ML estimates

Compound, Space group, Case, Functional, Remark, Result
As(01-12) contact to 1L PdS2, -, -, ML-r2SCAN+rVV10, -, unrelaxed work of separation 0.34 J/m²
BaAg2O2, No. 141, Cl(O) defect, ML-r2SCAN with HSE06 band edges, further charges may be stable, transition level above valence band (+1/0) 2.32 eV
a-Hf0.9Mg0.1O1.16N0.5/GaP, -, -, ML-r2SCAN with hybrid band edges, a learned potential made the glass; this method failed a lab check, electron barrier 0.91 eV
film of Ca3PN(110) [Pm-3m] on Y2GeO5(20-1) [C2/c], -, -, ML-r2SCAN+rVV10, this method failed a lab check, work of separation 1.15 J/m²
melt-quenched amorphous P60Se40, -, -, ML-r2SCAN with HSE06's shift, a learned potential made the glass; this method failed a lab check, predicted Tauc gap 1.58 eV
film of Cu(001) on Sr-ended SrSnO3(010), -, -, ML-r2SCAN+rVV10 with HSE06 band edges, -, electron barrier 0.47 eV
SiC2Se3S3, P2, -, ML-HSE06, -, predicted band gap 2.48 eV
Al4SiAg2Sn2Te2Se3, No. 194, -, ML-r2SCAN+rVV10, -, energy of formation -0.39 eV per atom
SeO, No. 152, V(O) defect, ML-r2SCAN with HSE06 band edges, further charges may be stable, transition level above valence band (+1/0) 0.48 eV
PbTe(100) [Fm-3m] on top of SnWO4(010) [Pnna], -, -, ML-r2SCAN+rVV10 with HSE06 band edges, -, valence offset (film less substrate) 0.93 eV
MnSnBiMoO7, No. 2, -, ML-r2SCAN+U, -, hole mass 5.3 m_e
a-In0.6Nb0.4O1.9/Ga2AsP, -, -, ML-r2SCAN with hybrid band edges, a learned potential made the glass; this method failed a lab check, electron barrier -0.31 eV
SnTePPtF6, No. 7, -, ML-HSE06, -, predicted band gap 1.39 eV
Li5Mn2B12, No. 2, -, ML-r2SCAN, -, shear modulus 69 GPa
P-421m BaSe3(001) on Fddd BaAu2P4(001), -, -, ML-r2SCAN+rVV10 with HSE06 band edges, -, valence offset (film less substrate) -0.95 eV
KTl3Mn2Sn2Te8, No. 16, -, ML-HSE06, -, predicted band gap 1.11 eV
AgGa2, No. 225, -, ML-r2SCAN, -, resistivity at 300 K 11.3 μΩ cm
"Mo3Nb on top of a-HfO2, interfacial oxygen 7 nm⁻²", -, -, ML-r2SCAN, a learned potential made the glass, unrelaxed work of separation 3.01 J/m²
film of LaMg(110) [Pm-3m] on YAgO2(11-20) [P63/mmc], -, -, ML-r2SCAN+rVV10, this method failed a lab check, work of separation 2.43 J/m²
"Mn3Ta on top of a-ZrO2, interfacial oxygen 4.5 nm⁻²", -, -, ML-r2SCAN, a learned potential made the glass, unrelaxed work of separation 3.30 J/m²
melt-quenched amorphous Ge14Sb29Se57 (at.%), -, -, ML-r2SCAN, a learned potential made the glass, static dielectric constant 20.5
Mg3Sn3Ir4Ru2, No. 35, -, ML-r2SCAN, -, shear modulus 97 GPa
Sc3MnZn3Ni8, No. 164, -, ML-r2SCAN, -, bulk modulus 138 GPa
In0.5Ga0.5P/Al0.4375Ga0.5625As0.375P0.625 on AlP(110), -, -, ML-HSE06+SOC, this method failed a lab check, electron barrier from the first layer into the second 0.05 eV
Rh(111) on ThO2(110) (fluorite structure), -, -, ML-r2SCAN+rVV10 with HSE06 band edges, -, electron barrier 3.48 eV
Hf3Rh4Zn(0001), No. 166, -, ML-r2SCAN, -, work function 4.55 eV
CdV2O(PO4)2, No. 62, -, ML-r2SCAN+U and HSE06, -, electronic permittivity 3.35
Mg3ZnS4, No. 215, S(Zn) defect, ML-HSE06, further charges may be stable, transition level above valence band (0/-1) 2.33 eV
BaCuScTe2Se, No. 63, "F(Te) defect, in the growth limit that most favours this defect", ML-r2SCAN+rVV10 with HSE06 band edges, further charges may be stable, formation energy with Fermi level in mid gap 1.77 eV
melt-quenched amorphous (CaO)0.427(Ga2O3)0.213(WO3)0.24(In2O3)0.12, -, -, ML-r2SCAN+rVV10, a learned potential made the glass, density 5.29 g/cm³
film of Rh(001) on ZrC(001), -, -, ML-r2SCAN+rVV10, this method failed a lab check, work of separation 3.77 J/m²
Am2Mo2O7, No. 58, "V(O) (q = 0) defect, under oxygen-rich conditions", ML-r2SCAN+U, -, defect formation energy 4.51 eV